# ML estimates (not simulated directly)

When SrY$_2$Te$_4$ [Cmcm, No. 63] is calculated with ML-r2SCAN+rVV10 shifted to the HSE06 gap, the predicted absorption onset relative to the band gap is 0.80 eV.
We ran ML-DFT-r2SCAN on Rh3C2Au [P63/mmc] and found that its −ε$_1$/ε$_2$ at 633 nm is 0.1.
We ran ML-r2SCAN+rVV10 on C4H14MoP2S4 [P-1] and found that its E(VB) − E(VB−1) is 0.04 eV.
We ran ML-DFT-r2SCAN on W$_4$Co$_8$Ga$_3$Si [P-62m, No. 189] and found that its unsigned degree of spin polarisation at E$_F$ is 1 %.